# Output of a DFT surrogate for known or invented materials

[ML-r2SCAN with HSE06 band edges] Ba2SrTeO6 (space group R-3), S_{O} center, in the growth that favours it most (remark: further charges may be stable): formation energy with Fermi level in mid gap = 3.01 eV
[ML-r2SCAN with HSE06 band edges] C18H16 (space group P21/c), V_{C} center, in the growth that favours it most (remark: further charges may be stable): formation energy with Fermi level in mid gap = 0.62 eV
[ML-r2SCAN+rVV10 with HSE06 band edges] SrLaAsSe (space group R3m), As_{Sr} center, in the growth that favours it most (remark: further charges may be stable): formation energy with Fermi level in mid gap = 2.43 eV
[ML-r2SCAN with HSE06 band edges] YF3 (space group P63/m), Ca_{Y} center, in the growth that favours it most (remark: further charges may be stable): formation energy with Fermi level in mid gap = -1.64 eV